Approximate values: calculated results with some random noise added.

The approximate HSE06 binding energy (positive if they attract) (Fermi level at the valence band's top) for an O-site vacancy paired with Ge at the Al position (V_O–Ge_Al) in corundum (alumina) (remark: Ge_Al–v_O can rearrange into a lower defect) is -0.8 eV.
The approximate HSE06 value of the binding energy (positive if they attract) (C_As(-1) + Cu_Ga(-2) → C_As–Cu_Ga(-3)) for Cu at the Ga position paired with C at the As position (Cu_Ga–C_As) in zinc-blende gallium arsenide (F-43m) is about -0.5 eV.
Approximate HSE06 binding energy (positive if they attract) (Fermi level at mid-gap) for S at the N position paired with S at the N position (S_N–S_N) in wurtzite aluminum nitride (P63mc): -0.48 eV.
The value we adopt for the approximate HSE06 binding energy (positive if they attract) (Sc_Hf(-1) + Ta_Hf(+1) → Sc_Hf–Ta_Hf(0)) of Ta at the Hf position paired with Sc at the Hf position (Ta_Hf–Sc_Hf) in HZO (Pc, ordered arrangement of the alloy atoms) is about 0.16 eV.
For an interstitial Li atom paired with Li at the Ga position (Li_i–Li_Ga) in wurtzite gallium nitride, the binding energy (positive if they attract) (Li_Ga(-2) + Li_i(+1) → Li_Ga–Li_i(-1)) at the approximate r²SCAN level of theory is 2.13 eV.
